Machine-learning estimates, not calculations

crystal	theory	remark	separation work [J/m2]
cubic VIr<sub>3</sub>(111) grown on hexagonal Os(10-10)	estimated r2SCAN+rVV10	-	5.62
Fddd TiSi2(111) on Fm-3m Au(111)	estimated r2SCAN+rVV10	-	2.14
cubic FeRh(100) grown on cubic Ti<sub>2</sub>C(110)	estimated r2SCAN+rVV10	-	4.51
orthorhombic BaGeO<sub>3</sub>(001) grown on orthorhombic PtF<sub>4</sub>(100)	estimated r2SCAN+rVV10	-	1.05
hexagonal WN(10-10) grown on tetragonal Pr<sub>2</sub>O<sub>2</sub>Te(101)	estimated r2SCAN+rVV10	this method failed a lab check: work of separation	0.88
hexagonal La(0001) grown on orthorhombic Co<sub>2</sub>Si(001)	estimated r2SCAN+rVV10	-	3.4
I-42m NiSi3P4(100) on Pbca HfO2(010)	estimated r2SCAN+rVV10	-	1.31
P-3m1 ZrTe2(0001) on Fm-3m AcH2(111)	estimated r2SCAN+rVV10	-	1.51
P4/nmm PaAs2(001) on R-3m NaYS2(0001)	estimated r2SCAN+rVV10	this method failed a lab check: work of separation	0.29
tetragonal BaHCl(001) grown on tetragonal ZnAl<sub>2</sub>Te<sub>4</sub>(100)	estimated r2SCAN+rVV10	-	0.16
hexagonal NbB<sub>2</sub>(0001) grown on orthorhombic Ru<sub>4</sub>Si<sub>3</sub>(001)	estimated r2SCAN+rVV10	-	5.33
cubic Ag<sub>3</sub>PO<sub>4</sub>(110) grown on SiC(100) [F-43m]	estimated r2SCAN+rVV10	-	3.57